Estimated by a model fitted to DFT

compound; method; remark; work of separation W_sep [J m⁻²]
P6/mmm YB2(10-11) on P63/mmc Hf(10-11); estimated r2SCAN+rVV10; -; 3.1
Na(100)/MgAl₂O₄(100) interface; estimated r2SCAN+rVV10; this method failed a lab check: work of separation; 1.6
FePd(101)/Cs₂Se₃(110) interface; estimated r2SCAN+rVV10; this method failed a lab check: work of separation; 1.1
Ca(111) bonded to B-ended TaB₂(0001); estimated r2SCAN+rVV10; this method has passed no lab check, and failed one on pairs that react; 3
RuB₂(100)/MgF₂(101) interface; estimated r2SCAN+rVV10; this method failed a lab check: work of separation; 0.7
Al₃Sc(111) bonded to YAlO₃(100); estimated r2SCAN+rVV10; this method failed a lab check: a work of adhesion's change between two substrates; 1.5
Ag₂BaS₂(0001)/TlErS₂(0001) interface; estimated r2SCAN+rVV10; -; 0.4
Pnma NiGe(101) on I4/mmm WSi2(101); estimated r2SCAN+rVV10; -; 3.1